compound & theory & remark & modulus of elasticity [GPa] \\
\hline
non-crystalline Hf$_{0.46}$La$_{0.29}$Zr$_{0.22}$Si$_{0.03}$O$_{1.855}$ & ML-r2SCAN+rVV10 & a learned potential made the glass & 117 \\
amorphous Al71Bi29 oxynitride with 50% N & ML-r2SCAN+rVV10 & a learned potential made the glass & 124 \\
non-crystalline Li$_{0.33}$Al$_{0.31}$Si$_{0.3}$Ba$_{0.06}$O$_{1.29}$ & ML-r2SCAN+rVV10 & a learned potential made the glass & 77 \\
non-crystalline Al$_{0.77}$Ba$_{0.19}$B$_{0.04}$O$_{x}$N$_{y}$ (N/(N+O) = 0.49) & ML-r2SCAN+rVV10 & a learned potential made the glass & 121 \\
non-crystalline B$_{0.37}$H$_{0.34}$Si$_{0.29}$ (2.183 g/cm3) & ML-r2SCAN+rVV10 & a learned potential made the glass & 132 \\
a-Nb$_{51}$Ta$_{32}$Ti$_{17}$ & ML-r²SCAN & a learned potential made the glass; the modulus is about 15% above a fully relaxed glass's & 100 \\
amorphous Ge54Sb21Te25 & ML-r2SCAN+rVV10 & a learned potential made the glass & 42 \\
amorphous Mo57Co24Si19 & ML-r²SCAN & a learned potential made the glass; the modulus is about 15% above a fully relaxed glass's & 192 \\
non-crystalline B$_{7}$C$_{93}$ (2.472 g/cm3) & ML-r2SCAN+rVV10 & a learned potential made the glass & 348 \\
amorphous Fe56B22Si11Zr11 & ML-r²SCAN & a learned potential made the glass; the modulus is about 15% above a fully relaxed glass's & 169 \\
non-crystalline In$_{0.44}$Sn$_{0.29}$Ga$_{0.27}$O$_{1.645}$ & ML-r2SCAN+rVV10 & a learned potential made the glass & 117 \\
a-Ni$_{68}$P$_{13}$Y$_{19}$ & ML-r²SCAN & a learned potential made the glass; the modulus is about 15% above a fully relaxed glass's & 98 \\
non-crystalline Zn$_{0.67}$Sn$_{0.25}$In$_{0.08}$O$_{1.29}$ & ML-r2SCAN+rVV10 & a learned potential made the glass & 107 \\
amorphous Si82Mg14Y4 oxide & ML-r2SCAN+rVV10 & a learned potential made the glass & 72 \\
non-crystalline Si$_{0.73}$Sr$_{0.16}$Al$_{0.11}$O$_{1.785}$ & ML-r2SCAN+rVV10 & a learned potential made the glass & 66 \\
amorphous Ge27As9Te64 & ML-r2SCAN+rVV10 & a learned potential made the glass & 21 \\